A fitted model's guesses for materials that may not exist

With ML-r2SCAN+rVV10 with HSE06 band edges, we obtain for a dirhodium phosphide (110) (Fm-3m)/Pb2OClF(001) (Cmme) stack (remark: this method failed a lab check) an n-SBH of 1.01 eV. Calculations on La2Sc2Ge2O [Pnnm] with ML-r²SCAN yield a modulus of elasticity in shear of 51 GPa. With ML-r²SCAN, we obtain for the HfN4Ti4(110) surface [I4/m] a vacuum work function of 2.83 eV. With ML-r²SCAN, we obtain for MnRhPd2 [P4/mmm] a formation energy per atom of -0.24 eV atom⁻¹.